Estimates, from a fitted model

Columns: ML-estimated modulus of rigidity [GPa]; ML-estimated bulk modulus B [GPa]; ML-estimated formation enthalpy [eV/atom]; ML-estimated volume per atom [Å³]
NbAu0.3856C0.5784: 92 217 -0.50 14.03
HfCdO3: 69 168 -2.83 12.74